Estimates for ideal, clean interfaces

| compound | theory | ideal work of separation [J/m2] |
|---|---|---|
| PdS2 (001) with a CaTiO3 (010) overlayer | ML-estimated r2SCAN+rVV10 | 0.68 |
| V3Sb (110) with a PtSb (10-10) overlayer | ML-estimated r2SCAN+rVV10 | 3.9 |